Estimates for ideal, clean interfaces

With ML-estimated r2SCAN+rVV10, we obtain for Cu2ZnSiTe4(110) covered by Na2Te(111) a work per unit area to separate the interface into two free surfaces of 0.43 J m-2.

With ML-estimated r2SCAN+rVV10, we obtain for bcc W(100) covered by Hf3Te2(001) a work per unit area to separate the interface into two free surfaces of 1.87 J m-2.

With ML-estimated r2SCAN+rVV10, we obtain for HfSe3(001) covered by Sn2S3(101) a work per unit area to separate the interface into two free surfaces of 0.2 J m-2.

Calculations on Tm2O2S(0001) covered by Yb(100) with ML-estimated r2SCAN+rVV10 (remark: this method failed a lab check: work of separation) yield a work per unit area to separate the interface into two free surfaces of 1.78 J m-2.

Calculations on 4H SiC(0001)A covered by hexagonal GaN(0001)A with ML-estimated r2SCAN+rVV10 yield a work per unit area to separate the interface into two free surfaces of 4.15 J m-2.

Calculations on Fd-3m TiW(110) [bcc (110)] on Fm-3m ThN(111) with ML-estimated r2SCAN+rVV10 yield a work per unit area to separate the interface into two free surfaces of 3.42 J m-2.

With ML-estimated r2SCAN+rVV10, we obtain for Fm-3m Ir(111) on Pm-3m TbZn(111) a work per unit area to separate the interface into two free surfaces of 4.29 J m-2.

Calculations on Pmmn Cu3Al(001) on Cmcm Pd3Te2(110) with ML-estimated r2SCAN+rVV10 yield a work per unit area to separate the interface into two free surfaces of 2.4 J m-2.